Learned estimates of DFT results

crystal & space group & theory & result \\
\hline
orthorhombic Rh3Hf2Zr3 & #71 & ML-r2SCAN meta-GGA & elastic stiffness C11 206 GPa \\
triclinic Na9Ho8F33 & #1 & ML-r2SCAN meta-GGA & θ_D (from mean phonon frequency) 466 K \\